Predictions of a model fitted to DFT for known or invented materials

Within ML-r2SCAN meta-GGA, HfZrN (P4/nmm) is found to have a Drude plasma energy ħΩ_p of 4.60 eV.

LaTa3CuBAu4 (Cccm, no. 66) was studied in ML-r2SCAN meta-GGA, where its Drude plasma energy ħΩ_p equals 3.23 eV.

Within ML-r2SCAN meta-GGA, SnTiS2 (R-3m, no. 166) is found to have a Drude plasma energy ħΩ_p of 5.06 eV.

CaRhGeAg5 (Imm2) was studied in ML-r2SCAN meta-GGA, where its Drude plasma energy ħΩ_p equals 4.44 eV.